# Surrogate-model predictions for known or invented materials (not first-principles results)

| compound | symmetry | system | method | remark | result |
|---|---|---|---|---|---|
| LaNbO4 | P2_1/c | neutral vacant Nb site (Va_Nb), Nb-rich regime | ML-r2SCAN meta-GGA | - | formation enthalpy 14.18 eV |
| a-SiO2/(C,Sm)Ox/a-HfO2 (C:Sm = 75:25 in the interlayer) | - | - | ML-r2SCAN meta-GGA | a learned potential made the glass; this method failed a lab check; the HfO2 is largely crystalline | ΔVT -0.551 V |